# ML estimates for materials that may not exist (not calculations)

ML-r2SCAN gives Ti₂Hf₂S₃N (No. 160) a shear modulus of 93 GPa.

ML-r2SCAN gives Zr₂SrSe₂ (No. 194) a shear modulus of 46.9 GPa.

ML-r2SCAN gives Mg₆GdSr₅O₁₁As (No. 2) a shear modulus of 63 GPa.

ML-r²SCAN+rVV10 predicts that In₅KS₈ (No. 12) has a shear modulus of 19.1 GPa.

ML-r²SCAN+rVV10 predicts that ZnSn₂La₂BaSb₄ (No. 122) has a shear modulus of 27.6 GPa.

ML-r²SCAN+U gives TlZrMgF₉ (No. 149) a shear modulus of 29.3 GPa.

ML-r2SCAN gives Ta6NiPd (Pm-3) a shear modulus of 98 GPa.

ML-r²SCAN+rVV10 predicts that SnAg₂BaSeS₃ (No. 1) has a shear modulus of 16.1 GPa.

ML-r2SCAN predicts that Zn₂DyRbSeO₃ (No. 2) has a shear modulus of 27.3 GPa.

ML-r²SCAN+rVV10 predicts that Mg3Ta3P3At4O3 (Cmce) has a shear modulus of 21.8 GPa.

ML-r2SCAN predicts that Ti6NiSb2 (P63/mmc) has a shear modulus of 70 GPa.

ML-PBEsol predicts that Zn15PdTe15 (Pmm2) has a shear modulus of 23.3 GPa.

ML-r2SCAN gives AuNi₃Sc₂Si₄ (No. 115) a shear modulus of 62 GPa.

ML-r2SCAN gives Nb₃Sc₅Hf₂B₁₆ (No. 6) a shear modulus of 216 GPa.

ML-PBEsol gives InCo₂Ti₅C₅ (No. 51) a shear modulus of 128 GPa.

ML-r2SCAN predicts that NiV₂Gd₂ (No. 139) has a shear modulus of 31.6 GPa.